crystal	theory	remark	effective work function [eV]
Lu3Pt on amorphous ZrO2	ML-r2SCAN	a learned potential made the glass; this method failed a lab check	3.6
Fe3Cd on amorphous HfO2	ML-r2SCAN	a learned potential made the glass; this method failed a lab check	3.9
interface between Al₃Co and a-HfSiO₄, interfacial oxygen 7 nm⁻²	ML-r2SCAN	a learned potential made the glass; this method failed a lab check	3.9
Pt3Sr on amorphous ZrO2	ML-r2SCAN	a learned potential made the glass; this method failed a lab check	4.0